{"formula": "Fe6AsP5", "sg": "C222", "xc": "ML-DFT-r2SCAN", "ρ [g/cc]": 6.41}
{"formula": "V5PdPt4", "sg": "P4/mmm", "xc": "ML-DFT-r2SCAN", "stiffness matrix element C66 [GPa]": 50.0}
{"formula": "Ca3Cr2CoSi4RhO16", "sg": "Imma", "xc": "ML-r2SCAN+U", "stiffness matrix element C13 [GPa]": 98}
{"formula": "Na2Se", "sg": "Fm-3m", "xc": "ML-r2SCAN + SOC", "spin-orbit-induced spin splitting in the valence band [meV]": 0.00}
{"formula": "Pt2CuSi2", "sg": "P-3m1", "xc": "ML-DFT-r2SCAN", "E-modulus [GPa]": 132}
{"formula": "GaTiNpO6", "sg": "P42nm", "xc": "ML-DFT-r2SCAN", "Debye-averaged speed of sound [km/s]": 3.81}
{"formula": "Mg2Ti2Co3", "sg": "R-3m", "xc": "ML-DFT-r2SCAN", "v_F,rms [×10⁵ m/s]": 2.86}
{"formula": "Ti4CuInN2", "sg": "P-6m2", "xc": "ML-DFT-r2SCAN", "cohesive energy [eV per atom]": 5.41}